crystal, space group, case, theory, remark, result
TiS2(0001) [P-3m1] grown on MoS2(0001) [P6_3/mmc], -, -, ML-r²SCAN+rVV10 with HSE06 band edges, -, valence offset (film less substrate) -0.10 eV
Hf(0001)/MoO3(100), -, -, ML-r²SCAN+rVV10 with HSE06 band edges, -, electron barrier 0.45 eV
CrNdO3(10-11) slab, R-3c, -, ML-DFT-r2SCAN, 4f levels left out, ionization potential 4.02 eV
FO3SeTb(010) slab, P2_1/m, -, ML-DFT-r2SCAN, 4f levels left out, ionization potential 6.87 eV
Zn6Ga2BSb3Ir9, P-6m2, -, ML-r²SCAN+rVV10, -, shear modulus 71 GPa
Co2In7La3(010) slab, Cmmm, -, ML-RPBE, -, adsorption energy of CO by RPBE -1.00 eV
"(Li,Yb)Ox-inserted amorphous SiO2/HfO2 (inserted cations: 50% Li, 50% Yb)", -, -, ML-DFT-r2SCAN, a learned potential made the glass; this method failed a lab check; the HfO2 is largely crystalline, threshold shift -0.653 V
BaBi2O4, C2/m, substitutional sodium on the barium site (Na_Ba), ML-DD-RSH-CAM, further charges may be stable, transition level above valence band (0/-1) 1.27 eV
Ba3CuIn4, Im-3m, -, ML-r²SCAN+rVV10, -, bulk modulus 32.6 GPa
Tl2Co(H2As2O7)2·2H2O, P-1, -, ML-r²SCAN+U and HSE06, -, static dielectric constant 8.2
Rb2Se3Zr, Cmcm, -, ML-r²SCAN+rVV10, -, mean lattice thermal conductivity with one isotope of each element at 300 K by the Boltzmann equation in r2SCAN 0.61 W/(m K)
P63/mmc BaNiO3(10-10) on Pnma Sb2S3(100), -, -, ML-r²SCAN+rVV10 with HSE06 band edges, -, valence offset (film less substrate) -0.67 eV